| Crystal | Functional | Remark | Dens. [g/cm3] |
|---|---|---|---|
| amorphous 83.7SiO2-11.6B2O3-4.7Al2O3 (mol%) | ML-r2SCAN+rVV10 | a learned potential made the glass | 2.16 |
| amorphous Hf73Co27 oxide | ML-r2SCAN+rVV10 | a learned potential made the glass | 8.80 |
| a-Ga12Se88 | ML-r2SCAN+rVV10 | a learned potential made the glass | 4.34 |
| a-Te0.65Ti0.35O1.825N0.117 | ML-r2SCAN+rVV10 | a learned potential made the glass | 5.01 |
| amorphous 64TiO2-34.5CaO-1.5Al2O3 (mol%) | ML-r2SCAN+rVV10 | a learned potential made the glass | 3.60 |
| Co63Cr19B18 metallic glass | ML-r²SCAN | a learned potential made the glass | 7.92 |
| Fe66Ca27Zr7 metallic glass | ML-r²SCAN | a learned potential made the glass | 4.77 |
| a-Ge23As16Se61 | ML-r2SCAN+rVV10 | a learned potential made the glass | 4.24 |
| amorphous Ge34W24S42 | ML-r2SCAN+rVV10 | a learned potential made the glass | 6.28 |
| amorphous Ge48Te40Se12 | ML-r2SCAN+rVV10 | a learned potential made the glass | 5.36 |
| Ta64Ti24Zr12 metallic glass | ML-r²SCAN | a learned potential made the glass | 12.32 |
| amorphous Ba54Ti46 oxide | ML-r2SCAN+rVV10 | a learned potential made the glass | 4.72 |
| amorphous Al72La21Hf7 oxide | ML-r2SCAN+rVV10 | a learned potential made the glass | 4.52 |
| amorphous 89SiO2-11HfO2 (mol%) | ML-r2SCAN+rVV10 | a learned potential made the glass | 2.83 |
| Ti58W23Co19 metallic glass | ML-r²SCAN | a learned potential made the glass | 8.72 |
| amorphous 42.5HfO2-42.5ZrO2-10.9Y2O3-4La2O3 (mol%) | ML-r2SCAN+rVV10 | a learned potential made the glass | 6.97 |